Sc10RhAu3 in P63/mmc was studied in ML-DFT (r2SCAN), where its F_vib including zero-point energy at 200 K equals 1.3 meV/atom. Ba4Al2Ge3Te3S8 in P-1 was studied in ML-r2SCAN+rVV10, where its F_vib including zero-point energy at 200 K equals 4.6 meV/atom.